Estimates, from a fitted model

For each compound: ML-estimated highest zone-centre phonon frequency [cm-1]; ML-estimated melting temperature [K]; ML-estimated formation enthalpy [eV/atom]
Mn0.7Fe0.3CO3 | 1467 1213 -1.7
In0.2Ni0.8O | 557 1954 -1.3
Cs2La3CdBr9Cl4 | 232 898 -2.2
BiMoN3 | 915 1255 0.02
HfI4O12 | 833 868 -0.9
CsLaTiGa4O10 | 867 1675 -2.7
Sr2ScGaO5 (Ima2, #46) | 749 2034 -3.2